A fitted model's guesses for possibly hypothetical materials (not simulated directly):

We ran ML-r²SCAN on scandium oxyfluoride in F-43m and found that its largest longitudinal e is 1.10 C/m².
We ran ML-r2SCAN and r2SCAN+rVV10 on CdAlSbS in R3m and found that its reflectance below the gap is 0.218.
We ran ML-r²SCAN on KAsSO6 in P312 and found that its electron mass (along c) is 1.41 m_e.
When cubic Lu2O3(110)/monoclinic BaTi2O5(10-1) is calculated with ML-r2SCAN+rVV10 with HSE06 band edges, the conduction offset (film less substrate) is 1.99 eV.
We ran ML-r²SCAN on HfV6Si6 in P6/mmm and found that its elastic constant (C33) is 404 GPa.
When the Al3Sc(111)/PtSi(011) (MnP type) interface is calculated with ML-r2SCAN+rVV10, the spacing is 1.91 Å.
We ran ML-r²SCAN on CuNiGe in P4/nmm and found that its permittivity at 633 nm (ε2) is 12.8.
When YSb3(PO4)4 in Pm is calculated with ML-r2SCAN+U, the estimated least direct gap is 3.95 eV.
When Cu3Te2 in P-421m is calculated with ML-r²SCAN, the lead of parallel spins over the best other order is 2 meV per magnetic atom.
We ran ML-r²SCAN on MgCoRuSn in F-43m and found that its sunlight absorbed by an opaque piece is 44.0 %.
We ran ML-r²SCAN on Ba2Ca7La3Al3Ga6 in Cm and found that its interband ε2 (5 eV) is 5.27.
When Ag2MgGeSe4 in I-42m is calculated with ML-r2SCAN+rVV10 and r2SCAN, the electron polaron binding is 7 meV.